Machine-learning estimates for materials that may not exist (not simulated directly):

1. Al2N7Ta3 (P-421m), (101) surface plane: ML-r2SCAN E_vac − E_VBM 5.6 eV